{"compound": "La2SbS5", "space_group": "#55", "method": "ML-r2SCAN+rVV10", "absorption of a small sphere in water (400 to 700 nm) [μm²/μm³]": 7.75}
{"compound": "La6MgCo2", "space_group": "C2/m", "method": "ML-DFT (r2SCAN)", "absorption of a small sphere in water (400 to 700 nm) [μm²/μm³]": 15.4}
{"compound": "AlNbHf2Ca3Sb", "space_group": "#123", "method": "ML-DFT (r2SCAN)", "absorption of a small sphere in water (400 to 700 nm) [μm²/μm³]": 17.8}
{"compound": "Rh5ScY2Si2", "space_group": "#127", "method": "ML-DFT (r2SCAN)", "absorption of a small sphere in water (400 to 700 nm) [μm²/μm³]": 17.9}
{"compound": "Sr3MoIn", "space_group": "Pmmn", "method": "ML-DFT (r2SCAN)", "absorption of a small sphere in water (400 to 700 nm) [μm²/μm³]": 23.8}
{"compound": "Fe4BaAs12", "space_group": "#224", "method": "ML-DFT (r2SCAN)", "absorption of a small sphere in water (400 to 700 nm) [μm²/μm³]": 6.22}
{"compound": "TiGePd8Pt2W", "space_group": "#51", "method": "ML-DFT (r2SCAN)", "absorption of a small sphere in water (400 to 700 nm) [μm²/μm³]": 10.1}
{"compound": "GaMg6Si", "space_group": "#139", "method": "ML-DFT (r2SCAN)", "absorption of a small sphere in water (400 to 700 nm) [μm²/μm³]": 6.74}
{"compound": "Hf6Sc4TaTi2N3O4", "space_group": "P2/m", "method": "ML-DFT (r2SCAN)", "absorption of a small sphere in water (400 to 700 nm) [μm²/μm³]": 18.3}
{"compound": "RhNi2S4", "space_group": "#2", "method": "ML-DFT (r2SCAN)", "absorption of a small sphere in water (400 to 700 nm) [μm²/μm³]": 16.6}
{"compound": "Sc4YTe3", "space_group": "R3", "method": "ML-DFT (r2SCAN)", "absorption of a small sphere in water (400 to 700 nm) [μm²/μm³]": 21.9}
{"compound": "BiBa11O9", "space_group": "#25", "method": "ML-DFT (r2SCAN)", "absorption of a small sphere in water (400 to 700 nm) [μm²/μm³]": 5.48}
{"compound": "Zr8Ta3Ag", "space_group": "P4/mmm", "method": "ML-DFT (r2SCAN)", "absorption of a small sphere in water (400 to 700 nm) [μm²/μm³]": 16.0}
{"compound": "Nb7Si2Ni7B14Ir", "space_group": "#160", "method": "ML-DFT (r2SCAN)", "absorption of a small sphere in water (400 to 700 nm) [μm²/μm³]": 12.4}
{"compound": "La2Nd6Zr4Ag9", "space_group": "P-1", "method": "ML-DFT (r2SCAN)", "absorption of a small sphere in water (400 to 700 nm) [μm²/μm³]": 20.6}
{"compound": "Cu3Co3Mg3Y3La4Si6", "space_group": "#107", "method": "ML-DFT (r2SCAN)", "absorption of a small sphere in water (400 to 700 nm) [μm²/μm³]": 17.1}